A machine-learned model estimated all of the following values to approximate the stated functional; they are not calculations or measurements. Some random noise has been added.

The estimated HSE06 number for the trap binding energy (last interstitial only, all species neutral, positive if trapped) of the H_i defect added to a vacancy whose nearest neighbours include one In in diamond-cubic germanium is 1.8 eV.
For reference, the estimated HSE06 binding energy (positive if they attract) (between neutral defects) for a defect pair of the Zr interstitial and Y incorporated on the Sc sublattice in cubic scandium(III) oxide is 0.99 eV.
Our estimated HSE06 estimate of the Eb (neutral defects, positive if bound) for F on Si's site next to interstitial B in zinc-blende SiGe (F-43m, an ordered alloy) is 4.0 eV.
When F$_{C}$-Cd$_{Si}$ in 3C-SiC is treated with estimated HSE06, the binding energy of the complex (positive = bound) for neutral pair from neutral constituents is 4.1 eV.
As for CuZn(110) on TaSi2(11-21) with 0.60 ML of aluminum between them (remark: this method has passed no lab check, and failed one on pairs that react), the work of adhesion (energy per area to part the interface into relaxed surfaces, leaving the impurity where the energy is lower) with estimated r2SCAN+rVV10 comes out at 2.5 J/m^2.
For an interstitial hafnium atom at an interface site in the a-Ti0.8B0.2O1.63N0.18/SiGe(001) stack (remark: an idealized interface; a learned potential made the glass), the segregation energy (minimum dopant energy over interface sites minus its energy within the semiconductor) expected from estimated r2SCAN is -3.9 eV.
Property: relaxed film-substrate work of separation; system: the interface between W(110) and WC-terminated W2C(110) containing 2.5e14 oxygen atoms per square centimetre (remark: not checked against measurements); estimated r2SCAN value: about 3.7 J/m^2.
The estimated HSE06 value of the total association energy (energy released when the vacancy and all dopants come together, all species neutral) for the C2S2V cluster in α-Ge is about 5.37 eV.
Result for the Ga/Si(001) interface with an interstitial iron atom (remark: an idealized interface), estimated r2SCAN level, solute segregation energy (energy with the dopant at its preferred interface site less that with it in the semiconductor): -1.66 eV.
The estimated r2SCAN number for the energy of segregation (dopant at the optimal interface site minus dopant in the semiconductor) of substitutional bismuth on the Si site placed at the K-on-Si(001) interface (remark: an idealized interface) is -1.93 eV.
Method: estimated HSE06; property: binding energy Eb for neutral pair from neutral constituents (positive means attraction); structure: a defect pair of substitutional Re on the Ti site and the O vacancy in anatase (titanium dioxide); value: 1.8 eV.
For the best-site segregation energy of interstitial chromium at the junction of Ga and Ge(001) (remark: an idealized interface), estimated r2SCAN yields about -2.1 eV.
The estimated HSE06 functional places the interstitial trapping energy (energy before capture minus energy after, neutral charge states throughout) for interstitial tantalum held at the vacancy-centred GaV cluster in diamond cubic Si (Fd-3m) at about 3.2 eV.
